A machine-learned model estimated all of the following values to approximate the stated functional; they are not calculations or measurements. Some random noise has been added.

With the ML-HSE functional, the binding energy (positive if they attract) (between neutral defects) for interstitial Al next to interstitial Pd in cubic Y2O3 (Ia-3) works out to 2.4 eV.
For a system consisting of the N(i)–Na(i) center in zircon-type hafnium orthosilicate, the ML-HSE binding energy E_b (energy cost of separating the pair) for neutral pair from neutral constituents is 4.64 eV.
Using ML-HSE, we find that the complex binding energy (neutral defects, > 0 is attractive) for an Al interstitial defect next to Ga on the Sr site in antiferrodistortive strontium titanate is 4.5 eV.
The predicted binding energy (positive if they attract) (between neutral defects) for interstitial Co next to interstitial Zn in tetragonal SrTiO3 (I4/mcm), using ML-HSE, is 1.1 eV.
Turning to As on O's site next to interstitial Ag in theta-Al2O3 (C2/m), the ML-HSE binding energy for neutral defects (positive = bound) amounts to about 3.7 eV.
As for the complex formed by P replacing Al and a Ta interstitial in θ-Al2O3 (C2/m), the binding energy (neutral pair from neutral constituents, energy cost of separating the pair) with ML-HSE comes out at about 4.9 eV.
Using ML-HSE, we find that the binding energy (positive if they attract) (between neutral defects) for S on O's site next to interstitial Co in anatase TiO2 (I41/amd) is 0.5 eV.
For a Hf self-interstitial neighboring a Pt-for-Si substitution (Hf_i–Pt_Si) in zircon-type hafnium silicate, ML-HSE gives the E_bind (neutral pair from neutral constituents, positive = bound) as about 10.11 eV.
Note on the 1NN complex of the P-on-S substitution with a vacancy left by a missing W atom in monolayer WS<sub>2</sub>: binding energy (energy released when two neutral defects form a neutral pair) with ML-HSE is about 1.06 eV.
Based on ML-HSE, the E_bind (neutral pair from neutral constituents, energy cost of separating the pair) for a defect pair of C at an interstitial site and substitutional Pt on the Zn site in wurtzite ZnO (P63mc, No. 186) is estimated at 3.5 eV.
In the case of the Al(i)–Bi(O) complex in rutile germanium oxide (P42/mnm, tetragonal), the binding energy (positive if they attract) (between neutral defects) from ML-HSE is 0.4 eV.
ML-HSE | Mnᵢ–Moᵢ in wurtzite gallium mononitride (P6₃mc) | pair binding energy for neutral defects (isolated defects minus complex) | 1.7 eV
The entry for interstitial N next to interstitial Sc in HfO2 (Pca21) records the ML-HSE binding energy (positive if they attract) (between neutral defects) as 4.81 eV.
